{"formula": "Ca2Si3O8", "sg": "Cm", "case": "at 300 K", "xc": "ML-r²SCAN", "median free path (heat carriers) [nm]": 14.3}